- Na2HgGeSe4 (space group I-4): ML-DFT-r2SCAN m_h* 1.01 m₀
- triclinic Fe3LaO10Si2 (space group P-1, no. 2): ML-r2SCAN+U ΔE_f -2.58 eV per atom